Surrogate-model predictions

Q: What does ML-estimated r²SCAN+rVV10 give for Pm-3m AuZn(100) on P63/mmc Mg(10-10)?
A: The work of separation is 2.43 J/m^2.

Task: estimate the ML-estimated r²SCAN+rVV10 result for P63/mmc K3P(0001) on R-3c IrF3(0001).
Answer: work of separation 2.06 J/m^2

Task: estimate the ML-estimated r²SCAN+rVV10 result for Pm-3m LaZn(110) on top of C2/m Pt3Si(110).
Answer: work of separation 3.36 J/m^2

Q: What does ML-estimated r²SCAN+rVV10 give for Fm-3m LaSb(100) on F-43m NdPdBi(110) (remark: this method failed a lab check: work of separation)?
A: The work of separation is 1.26 J/m^2.

Task: estimate the ML-estimated r²SCAN+rVV10 result for zinc(0001) deposited on tantalum pentoxide (110) (B-type pentoxide structure) (remark: this method failed a lab check: a work of adhesion's change between two substrates).
Answer: work of separation 0.69 J/m^2

Task: estimate the ML-estimated r²SCAN+rVV10 result for Fm-3m SrO(100) on C2/c SrSiO3(100).
Answer: work of separation 0.67 J/m^2

Task: estimate the ML-estimated r²SCAN+rVV10 result for Pm-3m BaNbO3(110) on top of Pnma dicobalt silicide (001).
Answer: work of separation 1.54 J/m^2

Task: estimate the ML-estimated r²SCAN+rVV10 result for P63/mmc titanium silicon carbide (10-12) on top of Pm-3m TiRe(100).
Answer: work of separation 5.39 J/m^2

Task: estimate the ML-estimated r²SCAN+rVV10 result for Im-3m lithium(110) on top of P6222 niobium digermanide (10-11).
Answer: work of separation 2.03 J/m^2

Task: estimate the ML-estimated r²SCAN+rVV10 result for Fm-3m calcium(111) on top of C2/c magnesium metagermanate (11-1) (remark: this method failed a lab check: work of separation).
Answer: work of separation 2.36 J/m^2

Q: What does ML-estimated r²SCAN+rVV10 give for P3121 IrGe4(0001) on Pnma BaCO3(001) (remark: this method failed a lab check: work of separation)?
A: The work of separation is 0.42 J/m^2.

Q: What does ML-estimated r²SCAN+rVV10 give for Pm-3m HoRh(110) on top of C2/m Nb2Se(001)?
A: The work of separation is 1.96 J/m^2.

Task: estimate the ML-estimated r²SCAN+rVV10 result for Al3Sc(111) on CaZrO3(001) (orthorhombic perovskite structure) (remark: this method failed a lab check: a work of adhesion's change between two substrates).
Answer: work of separation 1.29 J/m^2

Q: What does ML-estimated r²SCAN+rVV10 give for calcium(001) deposited on dinickel silicide (101) (Co2Si structure) (remark: this method has passed no lab check, and failed one on pairs that react)?
A: The work of separation is 2.46 J/m^2.

Q: What does ML-estimated r²SCAN+rVV10 give for P6/mmm ThNi2(10-10) on top of Fm-3m copper(110)?
A: The work of separation is 3.86 J/m^2.

Task: estimate the ML-estimated r²SCAN+rVV10 result for I41md niobium phosphide (101) on top of P63/mmc copper(II) sulfide (0001).
Answer: work of separation 2.15 J/m^2

Task: estimate the ML-estimated r²SCAN+rVV10 result for Fm-3m copper(100) on top of F-43m ScAuSn(100) (remark: this method failed a lab check: work of separation).
Answer: work of separation 2.27 J/m^2

Q: What does ML-estimated r²SCAN+rVV10 give for Fm-3m Al(100) on I41/amd Mo2N(101)?
A: The work of separation is 4.42 J/m^2.

Q: What does ML-estimated r²SCAN+rVV10 give for R-3m bismuth(0001) on top of Fm-3m calcium fluoride (110) (remark: this method failed a lab check: work of separation)?
A: The work of separation is 0.26 J/m^2.

Task: estimate the ML-estimated r²SCAN+rVV10 result for Cmcm BaPd(111) on top of P63/mmc gallium(II) sulfide (0001) (remark: this method failed a lab check: work of separation).
Answer: work of separation 0.62 J/m^2

Q: What does ML-estimated r²SCAN+rVV10 give for P63/mmc Zr3Al3C5(0001) on P21/c MoO2(010)?
A: The work of separation is 3.14 J/m^2.

Q: What does ML-estimated r²SCAN+rVV10 give for P63/mmc Co(10-11) on Cmc21 BaMgF4(010) (remark: this method failed a lab check: work of separation)?
A: The work of separation is 0.46 J/m^2.

Q: What does ML-estimated r²SCAN+rVV10 give for P-3m1 titanium diselenide (0001) on top of P6/mmm ThNi2(10-10)?
A: The work of separation is 2.07 J/m^2.

Task: estimate the ML-estimated r²SCAN+rVV10 result for C2/m Ni3Sn4(001) on top of P4/nmm lanthanum fluorosulfide (101) (remark: this method failed a lab check: work of separation).
Answer: work of separation 0.87 J/m^2